Surrogate-model predictions

Within ML-r²SCAN+rVV10, IrO2(110) deposited on Cu(110) is found to have an ideal work of separation of 2.36 J m⁻².

MoSi2(101) deposited on NbAs(001) was studied in ML-r²SCAN+rVV10, where its ideal work of separation equals 4.03 J m⁻².

Ir3Si4(100) deposited on tetragonal PbTiO3(100) was studied in ML-r²SCAN+rVV10 (remark: this method failed a lab check: work of separation), where its ideal work of separation equals 1.86 J m⁻².

Within ML-r²SCAN+rVV10, Nb5Si3(110) deposited on Mo5Si3(110) is found to have an ideal work of separation of 5.68 J m⁻².

the interface between Rh(111) and Ti-terminated Mn5Si3-structured Ti5Si3(0001) was studied in ML-r²SCAN+rVV10 (remark: this method has passed no lab check, and failed one on pairs that react), where its ideal work of separation equals 5.28 J m⁻².

Within ML-r²SCAN+rVV10, ZrW2(110) deposited on NiS(11-20) is found to have an ideal work of separation of 4.21 J m⁻².

Within ML-r²SCAN+rVV10, TbMg(100) deposited on ZnCl2(100) (remark: this method failed a lab check: work of separation) is found to have an ideal work of separation of 2.15 J m⁻².

the interface between Ce(001) and ζ-Fe2N-structured Mo2C(111) was studied in ML-r²SCAN+rVV10 (remark: this method has passed no lab check, and failed one on pairs that react), where its ideal work of separation equals 3.72 J m⁻².

TiRe(100) deposited on NaMgAs(001) was studied in ML-r²SCAN+rVV10 (remark: this method failed a lab check: work of separation), where its ideal work of separation equals 1.14 J m⁻².

Within ML-r²SCAN+rVV10, CuSe2(001) deposited on AlB2(0001) is found to have an ideal work of separation of 2 J m⁻².

I-4 ZnIn2Se4(100) on F-43m InP(100) was studied in ML-r²SCAN+rVV10, where its ideal work of separation equals 1.77 J m⁻².

Within ML-r²SCAN+rVV10, the interface between Ga(010) and In2O3(0001) (corundum type) (remark: this method failed a lab check: a work of adhesion's change between two substrates) is found to have an ideal work of separation of 1.73 J m⁻².